Machine-learning estimates, not calculations

crystal, method, remark, interfacial work of separation [J/m2]
I4/mcm Co2B(101) on Fm-3m ZrC(100), estimated r2SCAN+rVV10, -, 3.51
Nb2C(100)/ZrSiSe(001), estimated r2SCAN+rVV10, -, 1.92
BaCeO3(001)/cubic CuI(110), estimated r2SCAN+rVV10, -, 0.87
B13C2(01-15)/WC(10-10), estimated r2SCAN+rVV10, -, 4.4
Nb(110) bonded to LiNbO3(11−20), estimated r2SCAN+rVV10, this method failed a lab check: a work of adhesion's change between two substrates, 2.47
RuO2(110)/CaMg2N2(0001), estimated r2SCAN+rVV10, this method failed a lab check: work of separation, 1.51
Cu3Al(100)/CoPt(100), estimated r2SCAN+rVV10, -, 3.65
LaPd3(110)/orthorhombic SrZrO3(001), estimated r2SCAN+rVV10, this method failed a lab check: work of separation, 1.87
Fdd2 Y3Ge5(010) on I4/mmm SrGa4(101), estimated r2SCAN+rVV10, -, 1.48
CoAl(110) on La2SiO5(100) (X1 oxyorthosilicate structure), estimated r2SCAN+rVV10, this method failed a lab check: a work of adhesion's change between two substrates, 1.05
VB(111)/NbGe2(10-10), estimated r2SCAN+rVV10, -, 3.86
NaHoS2(0001)/InGaO3(0001), estimated r2SCAN+rVV10, -, 0.87
P63/mmc RhTe(10-10) on P21/c LaTaO4(100), estimated r2SCAN+rVV10, this method failed a lab check: work of separation, 0.45
Mo5Ge3(101)/Cu2GeTe3(121), estimated r2SCAN+rVV10, -, 2.63
hexagonal NbN(10-10)/SrCN2(01-12), estimated r2SCAN+rVV10, this method failed a lab check: work of separation, 0.85
ScSi(111)/NbP(001), estimated r2SCAN+rVV10, -, 3.47
Cr2AlC(0001)/AcH2(111), estimated r2SCAN+rVV10, -, 2.2
Al(111)/CaIn2P2(0001), estimated r2SCAN+rVV10, this method failed a lab check: work of separation, 1.55
Pb(111)/TaB2(10-11), estimated r2SCAN+rVV10, -, 1.4
Ta3B2(111)/TaRu(110), estimated r2SCAN+rVV10, -, 5.11
Ru5Si3(100)/CuAl(10-1), estimated r2SCAN+rVV10, -, 4.27
Dy(0001)/CoSi2(111), estimated r2SCAN+rVV10, -, 3.89
DyH2(110)/K2S(111), estimated r2SCAN+rVV10, this method failed a lab check: work of separation, 0.41
LaSe(100)/CaSe(100), estimated r2SCAN+rVV10, this method failed a lab check: work of separation, 1.19
LaGaO3(001)/Dy2O3(110), estimated r2SCAN+rVV10, -, 1.78
Mo2C(111)/Gd2Ti2O7(110), estimated r2SCAN+rVV10, this method failed a lab check: work of separation, 1.65
ZrCoBi(110)/GaO2H(100), estimated r2SCAN+rVV10, -, 0.7
La(111) bonded to TaSi2(0001), estimated r2SCAN+rVV10, "this method has passed no lab check, and failed one on pairs that react", 3
YCu5(11-21)/NaI(100), estimated r2SCAN+rVV10, this method failed a lab check: work of separation, 0.63
Si2N2O(010)/CaBr2(110), estimated r2SCAN+rVV10, -, 0.66
Cu(100)/SiO2(110) [I-42d], estimated r2SCAN+rVV10, this method failed a lab check: work of separation, 1.47
Na3Sb(0001)/Te2O5(001), estimated r2SCAN+rVV10, -, 1.57